Machine-learning estimates, not calculations

Within ML-estimated r2SCAN+rVV10, P4/mbm Nb3B2(110) on P63/mmc Hf3Al3C5(0001) is found to have a work of separation (WoS) of 3.6 J m⁻². Within ML-estimated r2SCAN+rVV10, Y2BiO2 (101)/chromium monoboride (010) is found to have a work of separation (WoS) of 1.9 J m⁻². Cu2SiS3 (010)/Ge2ON2 (110) was studied in ML-estimated r2SCAN+rVV10, where its work of separation (WoS) equals 1.3 J m⁻². P-43m Cu3VS4(110) on Pna21 ZnSiN2(010) was studied in ML-estimated r2SCAN+rVV10, where its work of separation (WoS) equals 1.1 J m⁻². gadolinium vanadate (110)/aluminum nitride (10-10) was studied in ML-estimated r2SCAN+rVV10, where its work of separation (WoS) equals 1.3 J m⁻². Within ML-estimated r2SCAN+rVV10, Fm-3m NiSi2(111) on P63/mmc K3Sb(0001) (remark: this method failed a lab check: work of separation) is found to have a work of separation (WoS) of 0.8 J m⁻². Within ML-estimated r2SCAN+rVV10, TaIr3 (110)/hafnium (10-11) is found to have a work of separation (WoS) of 6.1 J m⁻². Within ML-estimated r2SCAN+rVV10, the interface between indium (101) and BaO-ended barium titanate (001) (cubic perovskite structure) (remark: this method failed a lab check: a work of adhesion's change between two substrates) is found to have an interfacial cleavage energy of 0.5 J m⁻².